Calculated results with some random noise added

approximate HSE06 gives a complex of a Cl-on-C substitution and an As-on-Si substitution (ClC–AsSi) in 4H-silicon carbide (P6₃mc, #186) (remark: As_Si–Cl_C(+4) may not be converged) a transition level below conduction band (+4/+3) of 3.01 eV.
approximate HSE06 gives Ti on Si's site next to a vacancy of Si in beta-Si3N4 (P63/m) (remark: the host may rearrange around Ti_Si–v_Si(-2); Ti_Si–v_Si(-4) may not be converged; Ti_Si–v_Si can rearrange into a lower defect) a transition level below conduction band (-2/-4) of 2.86 eV.
approximate HSE06 gives La on Hf's site next to Y on Zr's site in HfZrO4 (Pc) (an ordered alloy) (remark: the host may rearrange around La_Hf–Y_Zr(+2); the host may rearrange around La_Hf–Y_Zr(+1)) a transition level below conduction band (+2/+1) of 4.87 eV.
approximate HSE06 predicts that a complex of a Zr-on-Hf substitution and a Ta-on-Hf substitution (ZrHf–TaHf) in baddeleyite-type hafnium oxide has a transition level below conduction band (0/-1) of -0.2 eV.